Estimates, from a fitted model

# ML-estimated bandgap [electron volts]; ML-estimated Young's modulus [gigapascals]; ML-estimated ΔH_f [eV per atom]; ML-estimated Debye temperature θ_D [K]; ML-estimated fusion temperature [K]
Zn2TeWO7 4.13 71 -1.8 290 1183
NaCuSnSe3 1.23 34.3 -0.61 187 859
In1.9Bi0.1O3 (Pbca) 3.42 164 -1.8 405 1863
Ga(BrO3)3 4.85 43.8 -0.33 262 563
BeGa2O4 5.65 279 -2.5 670 1906
Ag0.12CdGeLi1.88Se4 2.14 40.4 -0.8 223 1013
MgZn3CdSeS4 3.16 67 -1.1 289 1567
Y0.9Tb0.1N 1.70 289 -1.9 573 2719